Ag (111) on Al2SiO5 (001) (andalusite structure) by ML-r2SCAN+rVV10 with HSE06 band edges => n-type barrier height 3.62 eV
weberite-type Y3TaO7 (100) surface [C222_1, orthorhombic] by ML-DFT-r2SCAN => ionization potential (IP) 5.05 eV